Machine-learning estimates, not calculations

Calculations on P63/mmc NbSe2(0001) on Fm-3m CaSe(100) with ML-predicted r²SCAN+rVV10 (remark: this method failed a lab check: work of separation) yield a work of separation of 0.42 J/m². With ML-predicted r²SCAN+rVV10, we obtain for B2 ThTe(110) on top of orthorhombic CaZrO3(010) (remark: this method failed a lab check: work of separation) a work of separation of 1.63 J/m². Calculations on P6/mmm LaZn5(10-10) on R3m NiS(11-20) with ML-predicted r²SCAN+rVV10 yield a work of separation of 2.55 J/m². With ML-predicted r²SCAN+rVV10, we obtain for tetragonal Ta3B2(110) on top of hexagonal Ru2B3(10-10) a work of separation of 5.59 J/m². Calculations on P4/mmm NbRu(101) on Pnnm NiSb2(101) with ML-predicted r²SCAN+rVV10 yield a work of separation of 2.84 J/m². With ML-predicted r²SCAN+rVV10, we obtain for tetragonal TiAl(101) on top of hexagonal Sr(0001) a work of separation of 1.71 J/m². With ML-predicted r²SCAN+rVV10, we obtain for NaCl-type LaBi(100) on top of tetragonal BaHfN2(001) (remark: this method failed a lab check: work of separation) a work of separation of 0.62 J/m². With ML-predicted r²SCAN+rVV10, we obtain for orthorhombic perovskite BaTiO3(010) on top of orthorhombic SiSe2(010) a work of separation of 0.3 J/m². Calculations on cubic NdSe(100) on top of Cu3Au-type HfIr3(100) with ML-predicted r²SCAN+rVV10 yield a work of separation of 3.1 J/m². With ML-predicted r²SCAN+rVV10, we obtain for body-centered cubic Li(110) on top of face-centered cubic Pt(110) a work of separation of 4.05 J/m². With ML-predicted r²SCAN+rVV10, we obtain for hexagonal NiSb(0001) on top of orthorhombic Ag3AsS4(010) (remark: this method failed a lab check: work of separation) a work of separation of 2.2 J/m². With ML-predicted r²SCAN+rVV10, we obtain for AlB2-type ThNi2(0001) on top of cubic Laves phase ScNi2(111) a work of separation of 3.94 J/m². With ML-predicted r²SCAN+rVV10, we obtain for P6/mmm BaAg5(0001) on Pm-3m LaPd3(100) a work of separation of 2.67 J/m². With ML-predicted r²SCAN+rVV10, we obtain for C2/m CuAl(001) on Im-3m Cs(100) a work of separation of 1.1 J/m². Calculations on orthorhombic Nb2B3(010) on top of orthorhombic ScGe(111) with ML-predicted r²SCAN+rVV10 yield a work of separation of 3.1 J/m². Calculations on orthorhombic BaPd(010) on top of monoclinic CoGe(110) with ML-predicted r²SCAN+rVV10 yield a work of separation of 1.77 J/m². Calculations on Fm-3m Cu(111) on Pm-3m TiIr3(110) with ML-predicted r²SCAN+rVV10 yield a work of separation of 3.88 J/m². With ML-predicted r²SCAN+rVV10, we obtain for rhombohedral Ti5Al2C3(0001) on top of hexagonal CdS(0001)B (remark: this method failed a lab check: work of separation) a work of separation of 3.63 J/m². With ML-predicted r²SCAN+rVV10, we obtain for Fm-3m Al(110) on P-421m AgYTe2(100) (remark: this method failed a lab check: work of separation) a work of separation of 0.93 J/m². Calculations on rhombohedral NiS(10-11) on top of cubic BaSnO3(100) with ML-predicted r²SCAN+rVV10 (remark: this method failed a lab check: work of separation) yield a work of separation of 0.96 J/m². Calculations on B2 TbZn(111) on top of cubic SrMg(110) with ML-predicted r²SCAN+rVV10 yield a work of separation of 1.53 J/m². With ML-predicted r²SCAN+rVV10, we obtain for rutile-type RuO2(101) on top of body-centered cubic Nb(110) a work of separation of 4.99 J/m². Calculations on P6/mmm BaAg5(0001) on Fm-3m Co(111) with ML-predicted r²SCAN+rVV10 yield a work of separation of 2.41 J/m². Calculations on hexagonal LaZn5(10-10) on top of hexagonal PtSb(10-10) with ML-predicted r²SCAN+rVV10 yield a work of separation of 2.54 J/m². With ML-predicted r²SCAN+rVV10, we obtain for H-phase Ti2AlN(0001) on top of orthorhombic CaAg(001) a work of separation of 2.45 J/m². Calculations on hexagonal Cr2AlC(0001) on top of bcc Cr(100) with ML-predicted r²SCAN+rVV10 yield a work of separation of 4.26 J/m². With ML-predicted r²SCAN+rVV10, we obtain for Pm-3m SrHg(110) on Fm-3m Li2Te(111) (remark: this method failed a lab check: work of separation) a work of separation of 0.6 J/m². With ML-predicted r²SCAN+rVV10, we obtain for hexagonal Ru(10-10) on top of CaF2-type NiSi2(111) a work of separation of 4.06 J/m². With ML-predicted r²SCAN+rVV10, we obtain for bct In(101) on top of cubic Ca(111) a work of separation of 1.61 J/m². With ML-predicted r²SCAN+rVV10, we obtain for hexagonal YB2(10-10) on top of tetragonal Bi2O2Se(103) (remark: this method failed a lab check: work of separation) a work of separation of 2.15 J/m². With ML-predicted r²SCAN+rVV10, we obtain for R3m BaTiO3(11-20) on Ia-3 La2O3(110) a work of separation of 1.33 J/m². Calculations on P-6m2 TaN(11-20) on Fm-3m Pd(111) with ML-predicted r²SCAN+rVV10 yield a work of separation of 4.22 J/m².